# Approximate values from a learned model for materials that may not exist

| formula | theory | remark | electron barrier from β-Al0.5In0.25Ga1.25O3 into β-AlIn0.5Ga0.5O3 [eV] |
|---|---|---|---|
| interface of β-Al0.5In0.25Ga1.25O3 with β-AlIn0.5Ga0.5O3, pseudomorphic on β-Al0.5In0.25Ga1.25O3(001) | an ML model of a dielectric-dependent hybrid + spin-orbit coupling | this method failed a lab check | -0.04 |